Task: estimate the ML-r²SCAN+rVV10 with HSE06 band edges result for the tetragonal InGaSb2(100) [zincblende (110)]/hexagonal CdSe(10-10) heterointerface.
Answer: VBM of InGaSb2 relative to CdSe 1.34 eV

Task: estimate the ML-r²SCAN with HSE06 band edges result for H in an interstitial position in majindeite (Mg2Mo3O8) (remark: further charges may be stable).
Answer: transition level ε(0/+) measured from the VBM 1.71 eV